Surrogate-model predictions

[ML-predicted hybrid DFT (HSE06)] sphalerite (ZnS), Cr interstitial neighboring a Cu interstitial: E_b (> 0 is attractive) for Cr_i⁰ + Cu_i⁰ -> (Cr_i–Cu_i)⁰ = 0.9 eV
[ML-estimated DFT (r2SCAN)] cubic Cu2O [Pn-3m, no. 224], Ca diffusing interstitially, cuprite, charge state +2: migration barrier = 0.32 eV
[surrogate hybrid DFT (HSE06)] monoclinic HfO2 [P21/c], Ba on Hf's site next to a vacancy of Hf: E_b (> 0 is attractive) for Fermi level at the host's own trapped hole's level = 1.41 eV
[ML-estimated DFT (r2SCAN)] hexagonal Si3N4 [P63/m, no. 176], migration of the Se_N–V_N pair, β-phase, charge state -2: migration barrier = 4.97 eV
[ML-hybrid DFT (HSE06)] monoclinic ZrO2, B substituting for Zr neighboring Mg substituting for Zr: E_b (> 0 is attractive) for E_F at midgap = 0.05 eV
[ML-predicted hybrid DFT (HSE06)] wurtzite GaN, K substituting for Ga neighboring a N-site vacancy: E_b (> 0 is attractive) for K_Ga⁰ + V_N⁺ -> (K_Ga–V_N)⁺ = 3.22 eV
[ML-predicted hybrid DFT (HSE06)] 4H-SiC [P63mc], F on C's site next to interstitial Cr: E_b (> 0 is attractive) for F_C⁰ + Cr_i⁰ -> (F_C–Cr_i)⁰ = 2.62 eV
[surrogate hybrid DFT (HSE06)] α-quartz SiO2 [P3221, no. 154], Re substituting for Si neighboring the O self-interstitial: E_b (> 0 is attractive) for Re_Si⁰ + O_i⁻ -> (Re_Si–O_i)⁻ = 3.64 eV
[surrogate hybrid DFT (HSE06)] monoclinic InGaZnO4 [P2/m, no. 10], Nb substituting for Zn neighboring Zr substituting for In, an ordered alloy: E_b (> 0 is attractive) for Nb_Zn³⁺ + Zr_In⁺ -> (Nb_Zn–Zr_In)⁴⁺ = -0.6 eV
[ML-estimated hybrid DFT (HSE06)] zincite (ZnO), C substituting for O neighboring C substituting for O (remark: shallow levels aren't counted): charge-state transition level (+/2+) under the CBM = 1.12 eV
[surrogate DFT (r2SCAN)] cubic Si [Fd-3m, no. 227], Ni diffusing interstitially, diamond-cubic, charge state +1: migration barrier = 0.18 eV
[surrogate hybrid DFT (HSE06)] wurtzite BeO [P63mc, no. 186], F substituting for O neighboring Na substituting for Be (remark: shallow levels aren't counted): charge-state transition level (0/+) under the CBM = 9.12 eV
[ML-predicted hybrid DFT (HSE06)] zinc-blende ZnSe [F-43m], F on Se's site next to Li on Zn's site: E_b (> 0 is attractive) for neutral pair from neutral constituents = 3.44 eV
[ML-estimated hybrid DFT (HSE06)] HfZrO4 [Pc], F on O's site next to Zn on Zr's site, an ordered alloy: E_b (> 0 is attractive) for F_O⁺ + Zn_Zr⁻ -> (F_O–Zn_Zr)⁰ = 0.59 eV
[ML-hybrid DFT (HSE06)] β-Ga2O3 [C2/m, no. 12], O-on-Ga antisite neighboring a Li interstitial (remark: shallow levels aren't counted): charge-state transition level (+/2+) referenced to the VBM = 1.94 eV
[ML-hybrid DFT (HSE06)] CuAu-I ordered In0.5Ga0.5As, Be substituting for In neighboring Cu substituting for Ga, an ordered alloy: E_b (> 0 is attractive) for Be_In⁻ + Cu_Ga⁻ -> (Be_In–Cu_Ga)²⁻ = -0.18 eV